Estimated by a model fitted to DFT

| Crystal | Symmetry | Case | Theory | Remark | Result |
|---|---|---|---|---|---|
| monoclinic HfO₂ | P2₁/c | Na(Hf)–Ta(Hf) complex | ML-estimated HSE06 | - | binding energy (positive if they attract) (Na_Hf(0) + Ta_Hf(+1) → Na_Hf–Ta_Hf(+1)) 0.18 eV |
| monoclinic O₂Zr | - | La(Zr)–Si(O) complex | ML-estimated HSE06 | - | binding energy (positive if they attract) (La_Zr(-1) + Si_O(+1) → La_Zr–Si_O(0)) 0.9 eV |
| fluorite-type CaF₂ | - | potassium–vacancy pair moving on the calcium sublattice, q=-3 | estimated HSE06 | - | migration barrier 2.03 eV |
| WC-type NTa | - | copper–vacancy pair moving on the nitrogen sublattice | surrogate r2SCAN | - | migration barrier 4.71 eV |
| 4H-CSi | P6₃mc | Ge(Si)–S(Si) complex | ML-predicted HSE06 | - | binding energy (positive if they attract) (between neutral defects) 0.04 eV |
| sinoite (N₂OSi₂) | - | Mo(Si)–Zn(Si) complex | estimated HSE06 | - | binding energy (positive if they attract) (Mo_Si(+2) + Zn_Si(-1) → Mo_Si–Zn_Si(+1)) 1.8 eV |
| C | Fd-3m | Bi on C's site next to interstitial vanadium (V, which isn't a vacancy) | ML-estimated HSE06 | - | binding energy (positive if they attract) (Fermi level at the conduction band's bottom) 2 eV |
| AsGa | - | Te(As)–Coᵢ complex | ML-estimated HSE06 | - | binding energy (positive if they attract) (Te_As(+1) + Co_i(+1) + 2 e⁻ → Te_As–Co_i(0)) -0.22 eV |
| rutile O₂Sn | - | As(Sn)–S(O) complex | ML-HSE06 | shallow levels aren't counted | transition level above valence band (+7/+5) 0.21 eV |
| TeZn | - | migration of the sulfur interstitial, q=+2 | estimated HSE06 | - | migration barrier 1.05 eV |
| SeZn | - | migration of the tin interstitial, q=0 | estimated r2SCAN | - | migration barrier 0.69 eV |
| Si | - | Te(Si)–Crᵢ complex | ML-HSE06 | - | binding energy (positive if they attract) (Te_Si(+1) + Cr_i(+1) → Te_Si–Cr_i(+2)) 0.17 eV |